Machine-learning estimates, not calculations

{"formula": "Pbcn W2C(010) on R-3m Y2C(0001)", "xc": "ML-r2SCAN+rVV10", "work of separation W_sep [J m-2]": 3.36}